Neural-network predictions for materials that may not exist (not calculations):

Task: estimate the ML-r2SCAN+rVV10 result for CsEuAsS3 (space group P21/c).
Answer: estimated direct band gap 0.46 eV

Task: estimate the ML-r2SCAN result for monoclinic BaCaS$_5$Y$_2$ (space group P2$_1$/m).
Answer: estimated direct band gap 1.84 eV

Q: What does ML-r2SCAN+rVV10 give for orthorhombic cesium calcium iodide (space group Pnma)?
A: The estimated direct band gap is 4.44 eV.

Q: What does ML-HSE06 give for trigonal MnMoNa$_4$Ni$_2$O$_8$ (space group P$\bar{3}$)?
A: The estimated direct band gap is 1.95 eV.

Task: estimate the ML-HSE06 result for monoclinic O$_4$RuSb (space group P2$_1$/c).
Answer: estimated direct band gap 1.97 eV

Q: What does ML-r2SCAN+U give for LiCu2H3S2O10 (space group C2/m)?
A: The estimated direct band gap is 2.36 eV.

Task: estimate the ML-HSE06 result for ZnCuNi3Pd2F14 (space group P-1).
Answer: estimated direct band gap 3.21 eV

Task: estimate the ML-HSE06 result for monoclinic C$_{14}$H$_{20}$N$_2$O$_4$ (space group C2/c).
Answer: estimated direct band gap 4.44 eV

Q: What does ML-HSE06 give for triclinic La$_6$MoNb$_{17}$O$_{36}$ (space group P1)?
A: The estimated direct band gap is 1.30 eV.

Q: What does ML-r2SCAN give for KBa2SnS3O2 (space group P-1)?
A: The estimated direct band gap is 2.54 eV.

Q: What does ML-HSEsol give for monoclinic BiFeLa$_3$O$_{13}$Zn$_6$ (space group C2)?
A: The estimated direct band gap is 2.15 eV.

Task: estimate the ML-r2SCAN result for Ga4As6O21 (space group P-62c).
Answer: estimated direct band gap 3.32 eV

Task: estimate the ML-r2SCAN+rVV10 result for monoclinic yttrium phosphate (space group C2/m).
Answer: estimated direct band gap 6.21 eV

Q: What does ML-r2SCAN give for LiNbAlCoO6 (space group P213)?
A: The estimated direct band gap is 2.23 eV.

Task: estimate the ML-HSE06 result for monoclinic AsB$_3$Se$_{10}$Sn$_2$Y$_4$ (space group P2$_1$/c).
Answer: estimated direct band gap 1.52 eV

Q: What does ML-HSE06+D3 give for orthorhombic BrCl$_2$Sb (space group Pnma)?
A: The estimated direct band gap is 4.03 eV.

Task: estimate the ML-HSE06 result for Fr2CsHg2Cl7 (space group Cc).
Answer: estimated direct band gap 2.93 eV

Q: What does ML-r2SCAN give for tetragonal AgKNaPS$_4$ (space group I$\bar{4}$)?
A: The estimated direct band gap is 2.53 eV.

Q: What does ML-HSE06 give for triclinic Be$_8$Sc$_2$Se$_6$Te$_5$ (space group P1)?
A: The estimated direct band gap is 2.29 eV.

Task: estimate the ML-HSE06 result for tetragonal INU (space group P4/nmm).
Answer: estimated direct band gap 1.68 eV

Q: What does ML-r2SCAN give for triclinic Ba$_{12}$Ga$_2$GeMgP$_{16}$Ti$_3$ (space group P$\bar{1}$)?
A: The estimated direct band gap is 1.12 eV.

Q: What does ML-r2SCAN+rVV10 give for orthorhombic C$_5$H$_6$P$_2$O$_2$ (space group Ibam)?
A: The estimated direct band gap is 4.19 eV.

Q: What does ML-GW (G0W0@r2SCAN) give for Ba2Si5P8 (space group C2/m)?
A: The estimated direct band gap is 1.59 eV.

Task: estimate the ML-r2SCAN+rVV10 result for Bi2CaPbO6 (space group Cc).
Answer: estimated direct band gap 2.09 eV

Q: What does ML-r2SCAN give for triclinic bismuth indate (space group P$\bar{1}$)?
A: The estimated direct band gap is 3.07 eV.

Q: What does ML-HSEsol give for hexagonal K$_2$LiSb (space group P6$_3$/mmc)?
A: The estimated direct band gap is 1.36 eV.

Q: What does ML-r2SCAN give for Rb2SnAs2F14 (space group P-1)?
A: The estimated direct band gap is 4.99 eV.

Q: What does ML-HSE06 give for monoclinic C$_{12}$H$_{12}$S$_4$ (space group C2/m)?
A: The estimated direct band gap is 3.73 eV.

Task: estimate the ML-r2SCAN result for orthorhombic GeNa$_2$Sr (space group Pmmn).
Answer: estimated direct band gap 0.31 eV

Task: estimate the ML-r2SCAN+rVV10 result for Cs2PaSCl5 (space group I4mm).
Answer: estimated direct band gap 2.55 eV

Task: estimate the ML-HSE06 result for triclinic BiNa$_3$O$_3$ (space group P$\bar{1}$).
Answer: estimated direct band gap 3.77 eV

Q: What does ML-HSE06 give for monoclinic Be$_2$Cl$_2$HfI$_9$In$_2$K$_2$ (space group C2/m)?
A: The estimated direct band gap is 2.06 eV.